# Surrogate-model predictions for known or invented materials (not calculations)

crystal  functional  unrelaxed work of separation [J/m²]
ML molybdenum diselenide in contact with rhodium ditelluride  ML-r2SCAN+rVV10  0.33
ML α-In2Se3 (octahedral indium down) in contact with cobalt(10-10)  ML-r2SCAN+rVV10  3.11
monolayer SnSe2 on Ir(111)  ML-r2SCAN+rVV10  2.80
ML WSi2N4 in contact with zinc(0001)  ML-r2SCAN+rVV10  0.38
ML platinum ditelluride in contact with vanadium disulfide  ML-r2SCAN+rVV10  0.34
ML tin selenide in contact with platinum(111)  ML-r2SCAN+rVV10  1.91
ML antimony telluride in contact with ruthenium aluminide (110)  ML-r2SCAN+rVV10  2.36
ML tin disulfide in contact with tantalum disulfide  ML-r2SCAN+rVV10  0.24
ML arsenene in contact with tin(100)  ML-r2SCAN+rVV10  0.40
ML WSSe (Se side down) in contact with aluminum(110)  ML-r2SCAN+rVV10  0.48
ML tungsten disulfide in contact with Ti2CCl2  ML-r2SCAN+rVV10  0.30
ML bismuth telluride in contact with cobalt(0001)  ML-r2SCAN+rVV10  1.39
ML tin diselenide in contact with nickel monoaluminide (110)  ML-r2SCAN+rVV10  4.49
ML palladium disulfide in contact with rhodium(100)  ML-r2SCAN+rVV10  2.53
monolayer ZrSe3 on NiSi2(111)  ML-r2SCAN+rVV10  0.99
ML α-In2Se3 (tetrahedral indium down) in contact with iridium oxide (110)  ML-r2SCAN+rVV10  1.08
ML tin selenide in contact with nickel(111)  ML-r2SCAN+rVV10  1.70
ML tin monoxide in contact with iridium oxide (110)  ML-r2SCAN+rVV10  2.11
ML molybdenum diselenide in contact with CuZn(110)  ML-r2SCAN+rVV10  0.67
ML tin monoxide in contact with tantalum nitride (100)  ML-r2SCAN+rVV10  1.64
ML hafnium disulfide in contact with rhodium(111)  ML-r2SCAN+rVV10  1.64
monolayer WS2 on Ag(111)  ML-r2SCAN+rVV10  0.63
ML MoSSe (Se side down) in contact with rhodium(111)  ML-r2SCAN+rVV10  1.40
ML lead iodide in contact with bismuth(01-12)  ML-r2SCAN+rVV10  0.22